formula, space group, case, theory, remark, result
Ba2La2MgIr2Si12, R-3, -, ML-r²SCAN, -, shear modulus 51 GPa
CsAgAu2, Fd-3m, -, ML-r²SCAN, -, formation energy -0.12 eV atom⁻¹
Zr2Ga3Al3, Pmmm, -, ML-r²SCAN, -, bulk modulus B_0 108 GPa
NaCaSnON, R3m, -, ML-HSE06, -, predicted bandgap 2.50 eV
film of LaIr5 on β-Ga2O3(-201), -, -, ML-r²SCAN, -, energy per unit interface area -0.53 J/m2
Mg2Ge2Sb3As, C2, (100) surface, ML-r²SCAN+rVV10, -, surface energy per unit area 0.68 J/m2
amorphous Si44Se56, -, -, ML-r²SCAN+D3, a learned potential made the glass, predicted E_g excluding tail states 2.11 eV
Li3BS3, Pnma, N on S's site, ML-r²SCAN with HSE06 band edges, further charges may be stable, (0/-) acceptor level above the valence band 1.70 eV
RuO2(110)–ML phosphorene interface, -, -, ML-r²SCAN+rVV10, -, unrelaxed separation energy per unit area 2.14 J/m2
Be4P6N12S, I-43m, "N and S on each other's sites, charge: 0", ML-r²SCAN, -, energy required to interchange two atoms on nearby lattice sites 5.09 eV
Pr2PdSnO7, Imma, F incorporated on the O sublattice, "an ML model of the study of a defect (r²SCAN, against HSE06's band edges)", further charges may be stable, "E_form (mid-gap Fermi level, growth conditions favoring the defect) 0.39 eV"
TiNi2Cu, Pmmn, -, ML-r²SCAN+rVV10, -, shear modulus 75 GPa
Mo2TeSe2S, P3m1, -, ML-GW (G0W0@HSE06), -, predicted bandgap 0.36 eV
I41md TaAs(001) on I-42d SiO2(101), -, -, ML-r²SCAN+rVV10 with HSE06 band edges, this method failed a lab check, n-type barrier height 2.80 eV
a-(Al2O3)0.379(HfO2)0.497(SiO2)0.124, -, -, ML-r²SCAN with HSE06's shift, a learned potential made the glass; this method failed a lab check, predicted Tauc bandgap E_g 5.89 eV
InP/Al0.75Ga0.25Sb on ZnTe(001), -, -, ML-HSE06 with spin–orbit coupling, this method failed a lab check, conduction-band offset (Al0.75Ga0.25Sb minus InP) 0.92 eV
ScSiO3, P21/c, -, ML-r²SCAN, -, total (electronic + ionic) dielectric constant 11.1
amorphous Mg50B26W24 oxynitride with 29% N, -, -, ML-r²SCAN with HSE06's shift, a learned potential made the glass; this method failed a lab check, predicted Tauc bandgap E_g 3.88 eV
Ca3Zn9Ga2, Immm, -, ML-r²SCAN, -, electron-phonon resistivity at 300 K 22.8 micro-ohm cm
NbCoAl, Pnma, -, ML-PBEsol, -, formation energy -0.43 eV atom⁻¹
CoGaAl2, Cm, (100) surface, ML-r²SCAN, -, surface energy per unit area 1.30 J/m2
Ac3Tl3ZnHgTe7Se, P-1, -, ML-r²SCAN and r²SCAN+rVV10, -, total (electronic + ionic) dielectric constant 22.7
ScCu3, Pm-3m, "neutral Cu vacancy, Cu-rich", ML-r²SCAN, -, ΔE_f 0.74 eV
Sr4AcSn3BrO11, P-1, -, ML-r²SCAN, -, optical permittivity ε_opt 3.80
Sr3CaNi, Pm-3m, (111) facet, ML-r²SCAN, -, work function φ 2.70 eV
InGeSiP, Pmm2, "(101) facet, from the bulk band edges", ML-HSE06, -, ionization potential 4.87 eV
TaN(10-10) [P-62m]/cubic RuGe(100) stack, -, -, ML-r²SCAN+rVV10 with HSE06 band edges, this method failed a lab check, n-type barrier height 0.27 eV
Rb3Sc2CrS6, C2/m, -, ML-r²SCAN+rVV10, -, "average lattice thermal conductivity κ_L at 300 K without isotope scattering (Boltzmann transport equation, r2SCAN) 3.7 W m-1 K-1"
Sr6Ca3In2Ge3Te15, P2/m, -, ML-r²SCAN+rVV10, -, shear modulus 22.9 GPa
"Sr0.5Pb0.5HfO3–LaScO3 heterointerface, coherently strained to (001)-oriented SrSnO3", -, -, an ML model of a dielectric-dependent hybrid with spin–orbit coupling, this method failed a lab check, valence-band offset (Sr0.5Pb0.5HfO3 minus LaScO3) 0.81 eV
"In0.5625Ga0.4375As–Hg0.3125Zn0.6875S0.5Se0.125Te0.375 heterointerface, coherently strained to (001)-oriented InP", -, -, ML-HSE06 with spin–orbit coupling, this method failed a lab check, valence-band offset (In0.5625Ga0.4375As minus Hg0.3125Zn0.6875S0.5Se0.125Te0.375) 0.31 eV
Mg4GePI, Fdd2, (110) facet, ML-r²SCAN, -, surface energy per unit area 0.56 J/m2